Estimates for ideal, clean interfaces

compound; method; work of separation [J/m²]
ScPt3(111) [Pm-3m] on a NdHg(111) [Pm-3m] substrate; ML-predicted r2SCAN+rVV10; 3.14
TiTe2(0001) [P-3m1] on a PdCu3(111) [Pm-3m] substrate; ML-predicted r2SCAN+rVV10; 1.32